Rough figures, taken from calculations and perturbed at random

beta-Si$_3$N$_4$ in P6$_3$/m, Ge–Si complex (Ge$_\text{Si}$–Si$_\text{N}$) / approximate HSE06 hybrid DFT (remark: Ge_Si–Si_N can rearrange into a lower defect) / pairing energy (> 0 is attractive) for Ge$_\text{Si}^{0}$ + Si$_\text{N}^{2+}$ → (Ge$_\text{Si}$–Si$_\text{N}$)$^{2+}$: 1.98 eV
rhombohedral AlLaO$_3$, Ca–N complex (Ca$_\text{La}$–N$_\text{O}$) / approximate HSE06 hybrid DFT / pairing energy (> 0 is attractive) for Ca$_\text{La}^{-}$ + N$_\text{O}^{4+}$ → (Ca$_\text{La}$–N$_\text{O}$)$^{3+}$: 1.8 eV
InP, Be–S complex (Be$_\text{In}$–S$_\text{P}$) / approximate HSE06 hybrid DFT / pairing energy (> 0 is attractive) for neutral pair from neutral constituents: 1.76 eV
AlN, B–N complex (B$_\text{Al}$–N$_\text{i}$) / approximate HSE06 hybrid DFT / pairing energy (> 0 is attractive) for B$_\text{Al}^{0}$ + N$_\text{i}^{-}$ → (B$_\text{Al}$–N$_\text{i}$)$^{-}$: 1.96 eV
cubic BAs, C–vacancy complex (C$_\text{As}$–Vac$_\text{B}$) / approximate HSE06 hybrid DFT / pairing energy (> 0 is attractive) for C$_\text{As}^{-}$ + Vac$_\text{B}^{2-}$ → (C$_\text{As}$–Vac$_\text{B}$)$^{3-}$: -0.35 eV
monoclinic ZnGaInO$_4$ in P2/m, Si–O complex (Si$_\text{Ga}$–O$_\text{i}$), long-range-ordered alloy / approximate HSE06 hybrid DFT / pairing energy (> 0 is attractive) for Si$_\text{Ga}^{+}$ + O$_\text{i}^{0}$ → (Si$_\text{Ga}$–O$_\text{i}$)$^{+}$: -0.27 eV
o-HfO$_2$ in Pca2$_1$, F–N complex (F$_\text{O}$–N$_\text{O}$) / approximate HSE06 hybrid DFT / pairing energy (> 0 is attractive) for neutral pair from neutral constituents: 4.07 eV
4H-SiC, C–C complex (C$_\text{Si}$–C$_\text{i}$) / approximate HSE06 hybrid DFT / pairing energy (> 0 is attractive) for Fermi level at the valence band maximum: 3.89 eV
ZnTe, Al–P complex (Al$_\text{Zn}$–P$_\text{Te}$) / approximate HSE06 hybrid DFT / pairing energy (> 0 is attractive) for Al$_\text{Zn}^{+}$ + P$_\text{Te}^{-}$ → (Al$_\text{Zn}$–P$_\text{Te}$)$^{0}$: 0.56 eV
Si, Se–vacancy pair (Se$_\text{Si}$–Vac$_\text{Si}$) / approximate HSE06 hybrid DFT / pairing energy (> 0 is attractive) for Se$_\text{Si}^{0}$ + Vac$_\text{Si}^{-}$ → (Se$_\text{Si}$–Vac$_\text{Si}$)$^{-}$: 2.9 eV
monoclinic ZrHfO$_4$ in Pc, Al–La complex (Al$_\text{Hf}$–La$_\text{Zr}$), long-range-ordered alloy / approximate HSE06 hybrid DFT (remark: Al_Hf–La_Zr can rearrange into a lower defect) / pairing energy (> 0 is attractive) for Al$_\text{Hf}^{-}$ + La$_\text{Zr}^{-}$ → (Al$_\text{Hf}$–La$_\text{Zr}$)$^{2-}$: 0.18 eV
wurtzite BeO in P6$_3$mc, F–H complex (F$_\text{O}$–H$_\text{i}$) / approximate HSE06 hybrid DFT / pairing energy (> 0 is attractive) for neutral pair from neutral constituents: 4.76 eV
2H-WS2 in P63/mmc, N on S's site next to interstitial H / approximate HSE06 hybrid DFT / pairing energy (> 0 is attractive) for Fermi level in the middle of the gap: 2.76 eV
2H-WSe$_2$, selenium–tungsten divacancy (Vac$_\text{Se}$–Vac$_\text{W}$) / approximate HSE06 hybrid DFT (remark: a lower state of v_Se–v_W(-1) may be missing) / pairing energy (> 0 is attractive) for Vac$_\text{Se}^{0}$ + Vac$_\text{W}^{-}$ → (Vac$_\text{Se}$–Vac$_\text{W}$)$^{-}$: 2.46 eV
C-type Y$_2$O$_3$, N–vacancy complex (N$_\text{O}$–Vac$_\text{O}$) / approximate HSE06 hybrid DFT / pairing energy (> 0 is attractive) for N$_\text{O}^{-}$ + Vac$_\text{O}^{0}$ → (N$_\text{O}$–Vac$_\text{O}$)$^{-}$: 0.22 eV
α-quartz SiO$_2$, Ga–Cu complex (Ga$_\text{Si}$–Cu$_\text{i}$) / approximate HSE06 hybrid DFT / pairing energy (> 0 is attractive) for Fermi level at the valence band maximum: 1.19 eV
GaAs, Sn–Zn complex (Sn$_\text{Ga}$–Zn$_\text{Ga}$) / approximate HSE06 hybrid DFT / pairing energy (> 0 is attractive) for Fermi level in the middle of the gap: 0.12 eV
CuAu-type GaInAs$_2$, Zn–Zn complex (Zn$_\text{Ga}$–Zn$_\text{Ga}$), long-range-ordered alloy / approximate HSE06 hybrid DFT / pairing energy (> 0 is attractive) for Fermi level at the valence band maximum: -0.41 eV
monoclinic Ga$_2$O$_3$, Fe–In complex (Fe$_\text{Ga}$–In$_\text{Ga}$) / approximate HSE06 hybrid DFT / pairing energy (> 0 is attractive) for Fe$_\text{Ga}^{-}$ + In$_\text{Ga}^{0}$ → (Fe$_\text{Ga}$–In$_\text{Ga}$)$^{-}$: -0.01 eV
tetragonal ZrSiO$_4$ in I4$_1$/amd, N–N complex (N$_\text{O}$–N$_\text{O}$) / approximate HSE06 hybrid DFT / pairing energy (> 0 is attractive) for N$_\text{O}^{0}$ + N$_\text{O}^{+}$ → (N$_\text{O}$–N$_\text{O}$)$^{+}$: 2.29 eV
alpha-Al$_2$O$_3$ in R$\bar{3}$c, Zn–Zr complex (Zn$_\text{Al}$–Zr$_\text{Al}$) / approximate HSE06 hybrid DFT / pairing energy (> 0 is attractive) for Zn$_\text{Al}^{-}$ + Zr$_\text{Al}^{0}$ → (Zn$_\text{Al}$–Zr$_\text{Al}$)$^{-}$: 0 eV
baddeleyite (ZrO$_2$), Ge–N complex (Ge$_\text{Zr}$–N$_\text{O}$) / approximate HSE06 hybrid DFT / pairing energy (> 0 is attractive) for Ge$_\text{Zr}^{0}$ + N$_\text{O}^{-}$ → (Ge$_\text{Zr}$–N$_\text{O}$)$^{-}$: 0.54 eV
GaN, Ca–Zn complex (Ca$_\text{Ga}$–Zn$_\text{Ga}$) / approximate HSE06 hybrid DFT / pairing energy (> 0 is attractive) for Ca$_\text{Ga}^{0}$ + Zn$_\text{Ga}^{-}$ → (Ca$_\text{Ga}$–Zn$_\text{Ga}$)$^{-}$: 0.18 eV
GaP, Si–Te complex (Si$_\text{Ga}$–Te$_\text{P}$) / approximate HSE06 hybrid DFT / pairing energy (> 0 is attractive) for neutral pair from neutral constituents: 1.11 eV
antiferrodistortive TiSrO$_3$, Al–Nb complex (Al$_\text{Ti}$–Nb$_\text{Ti}$) / approximate HSE06 hybrid DFT (remark: sensitive to the host's soft mode; the perfect host can distort, which the reference lacks) / pairing energy (> 0 is attractive) for Al$_\text{Ti}^{-}$ + Nb$_\text{Ti}^{+}$ → (Al$_\text{Ti}$–Nb$_\text{Ti}$)$^{0}$: -0.01 eV
bixbyite In$_2$O$_3$ in Ia$\bar{3}$, Sn–O complex (Sn$_\text{In}$–O$_\text{i}$) / approximate HSE06 hybrid DFT / pairing energy (> 0 is attractive) for Sn$_\text{In}^{+}$ + O$_\text{i}^{2-}$ → (Sn$_\text{In}$–O$_\text{i}$)$^{-}$: 0.5 eV
MgO in Fm-3m, B on Mg's site next to Ga on Mg's site / approximate HSE06 hybrid DFT / pairing energy (> 0 is attractive) for B$_\text{Mg}^{+}$ + Ga$_\text{Mg}^{+}$ → (B$_\text{Mg}$–Ga$_\text{Mg}$)$^{2+}$: -0.62 eV
α-quartz GeO2 in P3121, P on Ge's site next to a vacancy of O / approximate HSE06 hybrid DFT / pairing energy (> 0 is attractive) for Fermi level in the middle of the gap: -1.11 eV
sinoite (Si$_2$N$_2$O), C–C complex (C$_\text{N}$–C$_\text{N}$) / approximate HSE06 hybrid DFT / pairing energy (> 0 is attractive) for neutral pair from neutral constituents: 0.14 eV
hexagonal La2O3 in P-3m1, Si on La's site next to Y on La's site / approximate HSE06 hybrid DFT / pairing energy (> 0 is attractive) for Si$_\text{La}^{+}$ + Y$_\text{La}^{0}$ → (Si$_\text{La}$–Y$_\text{La}$)$^{+}$: -0.2 eV
ZnO, Ag–N complex (Ag$_\text{Zn}$–N$_\text{O}$) / approximate HSE06 hybrid DFT / pairing energy (> 0 is attractive) for neutral pair from neutral constituents: 1.1 eV
h-BN, O–vacancy complex (O$_\text{N}$–Vac$_\text{B}$) / approximate HSE06 hybrid DFT (remark: v_B can rearrange into a lower defect) / pairing energy (> 0 is attractive) for neutral pair from neutral constituents: 6.48 eV